Approximate values from a learned model for real and hypothetical materials (not calculations).

We ran ML-r²SCAN+rVV10 on BaLaGaS4 (No. 11) (T/K = 300) and found that its κ_L (isotopically pure) is 0.9 W/m·K.
When SnAl2GeN4 (No. 121) (temperature: 300) is calculated with ML-r²SCAN, the Tr(κ_L)/3 of the isotopically pure material at 300 K (BTE, r2SCAN functional) is 40 W/m·K.
When Bi(TeO3)I (No. 62) (T/K = 300) is calculated with ML-r²SCAN, the κ_L (isotopically pure) is 0.9 W/m·K.
We ran ML-r²SCAN on Rb3Y3Se2S4O18 (No. 2) (T/K = 300) and found that its κ_L (isotopically pure) is 0.9 W/m·K.